Machine-learning estimates for known or invented materials (not calculations):

With ML-r2SCAN+rVV10, we obtain for the titanium tin tungsten oxide Ti3Sn2W2O16 (Aea2, #41) a hole mass of 2.48 m_e.
With ML-DFT (r2SCAN), we obtain for Sr3ZnGe2O8 (P-3m1, #164) a hole mass of 3.22 m_e.
Calculations on C14H12MnN2O4S (P-1, #2) with ML-r2SCAN+rVV10 yield a hole mass of 20.8 m_e.
With ML-DFT (r2SCAN), we obtain for NaLa2PuAg2S7 (P21/m) a hole mass of 1.50 m_e.